A fitted model's guesses for possibly hypothetical materials (not first-principles results)

1. CsK$_{2}$Zn$_{2}$F$_{7}$ (R$\bar{3}$m): ML-DFT (r2SCAN) electron effective mass m* 0.50 m₀
2. CdSiO$_{3}$ (P$\bar{1}$): ML-DFT (r2SCAN) electron effective mass m* 0.41 m₀
3. AgPb2Br5 (C2/c): ML-r²SCAN+rVV10 electron effective mass m* 0.65 m₀
4. C12H7F4I2NO (P-1): ML-r²SCAN+rVV10 electron effective mass m* 5.3 m₀